Machine-learning estimates for possibly hypothetical materials (not first-principles results)

Compound & Space group & Case & Method & Remark & Result \\
\hline
InTaO₄(−111)/Cu(001) interface & - & - & ML-r2SCAN+rVV10 & this method failed a lab check & ideal work of separation 1.3 J/m2 \\
OsH₆SrN₂O₁₀Re₂ & P-1 & - & ML-r2SCAN+rVV10 & - & estimated electronic band gap 1.6 eV \\
Sr–β-Ga₂O₃(001) interface & - & - & ML-r²SCAN & - & γ_int -4.7 J/m2 \\
Bi₂CaO₄ & Cmcm & - & ML-r²SCAN & - & bulk modulus K 87 GPa \\
Fe₂SiNi₂Ag₅ & Pm & - & ML-r²SCAN & - & ħω_p 4.3 eV \\
Cr₄TaHf₃ & P4/mmm & (111) face & ML-r²SCAN & - & surface energy per unit area 2.1 J/m2 \\
anti-Th3P4-type Y₄Sb₃ & - & neutral Y vacancy (V_Y), Y-rich conditions & ML-r2SCAN+rVV10 & - & ΔEf 1.3 eV \\
CrRbP₂Se₄S₃ & C2 & - & ML-r2SCAN+rVV10 & - & estimated electronic band gap 1.9 eV \\